ML estimates for known or invented materials

We ran ML-DFT (r2SCAN) on Sr16BeZn7P16 (space group P1, no. 1) and found that its electronic permittivity is 7.94.

We ran ML-hybrid DFT (HSE06) on Co2AlO4 (space group Imma, no. 74) and found that its electronic permittivity is 4.48.

We ran ML-DFT (r2SCAN) on Ga12BiAs11 (space group P3m1, no. 156) and found that its electronic permittivity by r2SCAN is 12.5.

We ran ML-DFT (r2SCAN) on ordered Sn0.5Si0.5As (space group P2/m, no. 10) and found that its electronic permittivity by r2SCAN is 8.6.

When Na3La2(YO3)3 (space group Amm2, no. 38) is calculated with ML-hybrid DFT (HSE06), the electronic permittivity is 3.40.

When Sr2Nb3Sn3Ir3O20 (space group Cmc21, no. 36) is calculated with ML-DFT (r2SCAN), the electronic permittivity by r2SCAN is 6.10.

When KNaAgPS4 (space group I-4) is calculated with ML-r2SCAN and r2SCAN+rVV10, the electronic permittivity is 4.44.

When Ba4As2O (space group I4/mmm, no. 139) is calculated with ML-hybrid DFT (HSE06), the electronic permittivity is 7.22.